{"formula": "triclinic Bi₄Nb₂O₁₁ (010) surface", "sg": "P1̄, No. 2", "case": "from the bulk band edges", "xc": "ML-r²SCAN", "IP [eV]": 5.65}
{"formula": "trigonal Sn₂GeBr₆ (011̄4) surface", "sg": "P3̄m1, No. 164", "case": "from the bulk band edges", "xc": "ML-r2SCAN+rVV10", "IP [eV]": 6.06}
{"formula": "orthorhombic Ba₅Sn₂P₆ (010) surface", "sg": "Pbam, No. 55", "case": "from the bulk band edges", "xc": "ML-r2SCAN+rVV10", "IP [eV]": 2.07}
{"formula": "cubic rubidium zinc fluoride (110) surface", "sg": "Pm3̄m, No. 221", "case": "from the bulk band edges", "xc": "ML-HSE06", "IP [eV]": 9.10}
{"formula": "orthorhombic AgPdInO₄ (121) surface", "sg": "Imma, No. 74", "case": "from the bulk band edges", "xc": "ML-HSE06", "IP [eV]": 6.30}
{"formula": "Sr4MgGe2N6", "sg": "Fddd", "case": "(001) surface, from the bulk band edges", "xc": "ML-r²SCAN", "IP [eV]": 2.91}
{"formula": "Bi2SeS2", "sg": "R-3m", "case": "(0001) surface, from the bulk band edges", "xc": "ML-r2SCAN+rVV10", "IP [eV]": 6.34}
{"formula": "monoclinic yttrium metaborate (001) surface", "sg": "C2, No. 5", "case": "from the bulk band edges", "xc": "ML-r²SCAN", "IP [eV]": 6.91}
{"formula": "monoclinic Ca₃Al₂AsP₃ (001) surface", "sg": "P2/c, No. 13", "case": "from the bulk band edges", "xc": "ML-r²SCAN", "IP [eV]": 3.87}
{"formula": "monoclinic vanadium(II) bromide (100) surface", "sg": "C2/m, No. 12", "case": "from the bulk band edges", "xc": "ML-r2SCAN+U+rVV10", "IP [eV]": 6.18}
{"formula": "tetragonal iron(II) sulfide (001) surface", "sg": "P4/nmm, No. 129", "case": "from the bulk band edges", "xc": "ML-HSE06", "IP [eV]": 5.74}
{"formula": "Rb2Ca4BiI3O13", "sg": "C2", "case": "(110) surface, from the bulk band edges", "xc": "ML-HSE06", "IP [eV]": 5.32}
{"formula": "ZnSe2", "sg": "Pa-3", "case": "(110) surface, from the bulk band edges", "xc": "ML-r²SCAN", "IP [eV]": 5.23}
{"formula": "Ba3(AsO4)2", "sg": "P21/c", "case": "(010) surface, from the bulk band edges", "xc": "ML-r²SCAN", "IP [eV]": 6.41}
{"formula": "tetragonal silica (110) surface", "sg": "P4₂/mnm, No. 136", "case": "from the bulk band edges", "xc": "ML-r²SCAN", "IP [eV]": 8.95}
{"formula": "monoclinic thallium cadmium triiodide (011) surface", "sg": "Cm, No. 8", "case": "from the bulk band edges", "xc": "ML-HSE06", "IP [eV]": 6.41}
{"formula": "cubic Rb₂KRhH₆ (111) surface", "sg": "Fm3̄m, No. 225", "case": "from the bulk band edges", "xc": "ML-r²SCAN", "IP [eV]": 3.55}
{"formula": "tetragonal Sn₂SiO₆ (001) surface", "sg": "P4₂22, No. 93", "case": "from the bulk band edges", "xc": "ML-r²SCAN", "IP [eV]": 7.72}
{"formula": "rhombohedral SrZr₄(SbO₄)₆ (101̄4) surface", "sg": "R3̄, No. 148", "case": "from the bulk band edges", "xc": "ML-HSE06", "IP [eV]": 8.17}
{"formula": "monoclinic Cu₃HfTa₃O₁₁ (110) surface", "sg": "Cc, No. 9", "case": "from the bulk band edges", "xc": "ML-HSE06", "IP [eV]": 6.63}
{"formula": "tetragonal RbAsO₃ (001) surface", "sg": "I4/mcm, No. 140", "case": "from the bulk band edges", "xc": "ML-r²SCAN", "IP [eV]": 5.52}
{"formula": "orthorhombic SrAg₂GeSe₄ (011) surface", "sg": "I222, No. 23", "case": "from the bulk band edges", "xc": "ML-HSE06", "IP [eV]": 3.78}
{"formula": "monoclinic FeHf₂O₂(PO₄)₂ (100) surface", "sg": "P2₁/c, No. 14", "case": "from the bulk band edges", "xc": "ML-HSE06", "IP [eV]": 6.90}
{"formula": "triclinic ZnNiF₄ (001) surface", "sg": "P1̄, No. 2", "case": "from the bulk band edges", "xc": "ML-r2SCAN+U", "IP [eV]": 8.41}
{"formula": "Ba3Hf2TiO9", "sg": "P-3m1", "case": "(11-21) surface, from the bulk band edges", "xc": "ML-r²SCAN", "IP [eV]": 5.64}
{"formula": "monoclinic FeY₂Se₄ (001) surface", "sg": "C2/m, No. 12", "case": "from the bulk band edges", "xc": "ML-HSE06", "IP [eV]": 5.72}
{"formula": "beta-silicon triboride (110) surface", "case": "from the bulk band edges", "xc": "ML-HSE06", "IP [eV]": 5.32}
{"formula": "ErH2(BH4)", "sg": "I4/m", "case": "(001) surface, from the bulk band edges", "xc": "ML-HSE06", "remark": "4f levels left out", "IP [eV]": 6.73}
{"formula": "hexagonal LaYCuPO₂ (213̄0) surface", "sg": "P6₃mc, No. 186", "case": "from the bulk band edges", "xc": "ML-r2SCAN+rVV10", "IP [eV]": 3.05}
{"formula": "zinc blende magnesium telluride (110) surface", "case": "from the bulk band edges", "xc": "ML-r²SCAN", "IP [eV]": 6.17}
{"formula": "Ca2CoAlO5", "sg": "P21/c", "case": "(10-1) surface, from the bulk band edges", "xc": "ML-HSE06", "IP [eV]": 6.12}
{"formula": "La2Ba2O5", "sg": "C2/c", "case": "(011) surface, from the bulk band edges", "xc": "ML-HSE06", "IP [eV]": 4.52}